ML estimates for real and hypothetical materials (not first-principles results)

Compound, Symmetry, Theory, Result
triclinic K2Mo4O13, -, "ML-r²SCAN+rVV10, averaged at 300 K", mean hole mass 10.2 mₑ
Na4YSb3Se8, R-3m, ML-r2SCAN meta-GGA, hole mass 0.59 m_e
K2Ge3Cl8, "C2/m, #12", ML-r²SCAN+rVV10, hole mass 5.5 m_e
Ca3MnTl2TeBr14, "Cm, #8", ML-r²SCAN+rVV10, hole mass 2.70 m_e
Ca4Zr3TiO12, "P-1, #2", "ML-r²SCAN+rVV10, without spin-orbit coupling, averaged at 300 K, over all directions", mean hole mass 4.0 mₑ
GaAl2P3, Cmc21, ML-r2SCAN meta-GGA, hole mass 0.64 m_e
RbGeAsO4, "P21/m, #11", ML-r2SCAN meta-GGA, hole mass 4.4 m_e
BaCaFeNbO6, "P-1, #2", ML-r²SCAN+U, hole mass 2.40 m_e
BiMg2TaO6, "Pnma, #62", ML-r2SCAN meta-GGA, hole mass 2.70 m_e
SrInBr2Cl, "P21/m, #11", ML-r²SCAN+rVV10, hole mass 2.58 m_e
ZrScV2Co2O11, I4/mmm, ML-r²SCAN+U+rVV10, hole mass 5.3 m_e
Rb2KGaH6, "Fm-3m, #225", ML-r2SCAN meta-GGA, hole mass 1.20 m_e
Ba3YAl2O8, "C2/m, #12", ML-r2SCAN meta-GGA, hole mass 3.09 m_e
MnNiF5, P212121, ML-r²SCAN+U, hole mass 6.4 m_e
SrNb3O7N, "Cm, #8", ML-r2SCAN meta-GGA, hole mass 3.7 m_e
Ge12H21N2NaS, "P-1, #2", ML-r²SCAN+rVV10, hole mass 3.23 m_e
SrNi2Sn2O7, "Imm2, #44", ML-r2SCAN meta-GGA, hole mass 2.94 m_e
PtGaF6, "P-1, #2", ML-r2SCAN meta-GGA, hole mass 17.7 m_e
K6Al12Pb3O23, P21/m, ML-r2SCAN meta-GGA, hole mass 3.3 m_e
Lu2ZrO5, "Amm2, #38", ML-r2SCAN meta-GGA, hole mass 1.95 m_e
Na3Yb2CrO6, "C2/m, #12", ML-r²SCAN+U, hole mass 9.2 m_e
CoI2, "I-42d, #122", ML-r²SCAN+rVV10, hole mass 2.33 m_e
BiSe6AtF6, "C2/c, #15", ML-r²SCAN+rVV10, hole mass 2.25 m_e
Li2SrZrF8, "P21, #4", ML-r2SCAN meta-GGA, hole mass 22.0 m_e
CTi2O6, "C2/m, #12", ML-r2SCAN meta-GGA, hole mass 2.55 m_e
MgCr2Te4, "Fd-3m, #227", ML-r2SCAN meta-GGA, hole mass 0.94 m_e
BeSc2SiO6, "P21/c, #14", ML-r2SCAN meta-GGA, hole mass 2.70 m_e
Ge16H13BrOS, "Cc, #9", ML-r²SCAN+rVV10, hole mass 1.91 m_e
KBiSb2O7, Cc, ML-r2SCAN meta-GGA, hole mass 4.2 m_e
C14H14IAs3O2, "P-1, #2", ML-r²SCAN+rVV10, hole mass 6.7 m_e
Cd4SeS3, "R3m, #160", "an ML model of a calculation of effective masses (r²SCAN on HSE06's structure, without spin-orbit coupling)", mean hole mass 0.89 mₑ
Ba2AgSbO6, "I4/m, #87", ML-r2SCAN meta-GGA, hole mass 2.66 m_e